Co1 Cs1 F6 V1 (P-1) was studied in ML-r²SCAN+U, where its mean electron effective mass equals 27.6 electron masses. Within ML-r2SCAN meta-GGA, Ra2ZnN2 (I4/mmm) is found to have a mean electron effective mass of 0.54 electron masses. Within ML-r²SCAN+U, Ca2 Fe3 Na6 O12 U1 (Pmc2_1) is found to have a mean electron effective mass of 12.4 electron masses. Au1 Na2 S4 V1 (Fddd) was studied in ML-r²SCAN+rVV10, where its mean electron effective mass equals 3.4 electron masses. Al2 Ca2 O13 Si3 Tc1 (P2_1/m) was studied in ML-r²SCAN+U, where its mean electron effective mass equals 27.0 electron masses. Within ML-r2SCAN meta-GGA, Ba3 Cd1 Nb4 O24 Ta4 (P-31c) is found to have a mean electron effective mass of 1.87 electron masses. Within ML-r²SCAN+rVV10, Ba1 Ca1 Po2 (F222) is found to have a mean electron effective mass of 0.39 electron masses. Within ML-r²SCAN+rVV10, Rb4NbVS2Cl10 (P-1) is found to have a mean electron effective mass of 6.9 electron masses. Within ML-r2SCAN meta-GGA, Ga2S3 (Fddd) is found to have a mean electron effective mass of 0.43 electron masses. Within ML-r²SCAN+U, F2 O1 Tl1 (Cc) is found to have a mean electron effective mass of 1.54 electron masses. Within ML-r²SCAN+rVV10, Ba3 S5 Zr1 (P4/mmm) is found to have a mean electron effective mass of 0.45 electron masses. Cr1 Np1 O6 Sr1 (P-31c) was studied in ML-r2SCAN meta-GGA, where its mean electron effective mass equals 9.0 electron masses. Mg4HfN4 (R-3m) was studied in ML-r2SCAN meta-GGA, where its mean electron effective mass equals 0.35 electron masses. Within ML-r2SCAN meta-GGA, calcium tetraborate (P-3) is found to have a mean electron effective mass of 1.78 electron masses. HfSn2S4 (Pnma) was studied in ML-r2SCAN meta-GGA, where its mean electron effective mass equals 0.72 electron masses. Within ML-r²SCAN+U, Cu5VO6(AsO4) (P21/c) is found to have a mean electron effective mass of 7.5 electron masses. Within ML-r2SCAN meta-GGA, Li13I17 (Fmm2) is found to have a mean electron effective mass of 1.41 electron masses. Sr2Mn2As3PS16 (P-1) was studied in ML-r2SCAN meta-GGA, where its mean electron effective mass equals 4.2 electron masses. Within ML-r²SCAN+rVV10, Bi3InTa4O16 (P2) is found to have a mean electron effective mass of 1.87 electron masses. Within ML-r2SCAN meta-GGA, Ag2 Cd1 Ge1 S4 (I-42m) is found to have a mean electron effective mass of 0.167 electron masses. Fr2 I4 In1 Rb1 (P2/m) was studied in ML-r²SCAN+rVV10, where its mean electron effective mass equals 0.55 electron masses. Within ML-r2SCAN meta-GGA, Ba1 Pt1 S3 (P6_3/mmc) is found to have a mean electron effective mass of 0.58 electron masses. C11H8N3NiS4 (P-1) was studied in ML-r²SCAN+rVV10, where its mean electron effective mass equals 10.3 electron masses. Within ML-r²SCAN+rVV10, CdCr2Se4 (Fd-3m) is found to have a mean electron effective mass of 0.38 electron masses.